ML estimates (not calculations)

* HfNbInC in P63mc: ML-r²SCAN bulk modulus 154 GPa
* BaY₂Hf₄Se₁₂ in C2/m: ML-r²SCAN+rVV10 bulk modulus 31 GPa
* AgSn2Mo18O52 in C2/m: ML-r²SCAN bulk modulus 66 GPa
* KScMo₃O₈ in P6₃mc: ML-r²SCAN+U bulk modulus 98 GPa